{"formula": "LiScZr2N4", "sg": "R-3m", "xc": "ML-HSE06 hybrid DFT", "predicted band gap [eV]": 1.92}
{"formula": "Au9 Ca1 Cu2", "sg": "I4₁/amd, no. 141", "xc": "ML-HSEsol", "predicted band gap [eV]": 0.00}
{"formula": "Ca3 O6 Sn2 Sr1", "sg": "P-3m1, no. 164", "xc": "ML-HSE06 hybrid DFT", "predicted band gap [eV]": 2.77}
{"formula": "BaMgS2", "sg": "P4/nmm", "xc": "ML-HSE06 hybrid DFT", "predicted band gap [eV]": 2.94}